Neural-network predictions for materials that may not exist (not calculations)

Crystal & Symmetry & Theory & Remark & Result \\
\hline
Ag2HgGeS4 & I-4 & ML-r²SCAN & - & hole effective mass along [001] 1.10 mₑ \\
Al$_3$Sc(111) coating on TaSi$_2$(10−11) (C40 type) & - & ML-r²SCAN+rVV10 & this method failed a lab check & work of adhesion W$_{ad}$ (at most 2γ_metal) 2.66 J m-2 \\
Sr$_2$Al$_4$PdPt & I4/mmm & ML-r²SCAN & - & absorptive part ε$_2$ of the interband dielectric function averaged from 800 to 2500 nm 29.1 \\
SrHf$_4$N$_6$ & Cmcm & ML-r²SCAN & - & width of the largest phonon bandgap 8 cm-1 \\